A fitted model's guesses for possibly hypothetical materials.

Fe2Ni2Ir (P-4m2), Ir migration by the vacancy mechanism, path: the easiest; ML-r²SCAN on a learned potential's paths; migration barrier: 2.44 eV
MgIn2GeN4 (I-42m, No. 121), P(Ge) center; an ML model of the study of a defect (r²SCAN, against HSE06's band edges) (remark: further charges may be stable); ΔH_f of the defect at E_F = E_VBM + E_g/2 in its most favorable growth limit: -0.94 eV